Q: What does ML-r2SCAN meta-GGA give for Si (001) with a PdCu overlayer?
A: The interfacial energy σ is -1.13 J/m2.

Q: What does ML-r2SCAN meta-GGA give for GdSi on Cd2SeTe(110)?
A: The interfacial energy σ is -0.50 J/m2.